Compound & Symmetry & Method & ε″ (interband, 5 eV) \\
\hline
Sr$_6$MgZn$_5$ & #65 & ML-r²SCAN & 2.93 \\
Ta$_3$W$_4$Al & #47 & ML-r²SCAN & 17.2 \\
ZnSn$_3$Te$_4$ & #160 & ML-r²SCAN+rVV10 & 5.26 \\
YNi$_2$AsN & #63 & ML-r²SCAN & 7.11 \\
Sc2MgMn & P4/mmm & ML-r²SCAN & 6.02 \\
La4Ru3Cu2 & P-31m & ML-r²SCAN & 7.12 \\
Mg$_3$Pd$_2$ & #71 & ML-r²SCAN & 3.57 \\
Sc$_4$N$_3$Sb & #194 & ML-r²SCAN & 7.91 \\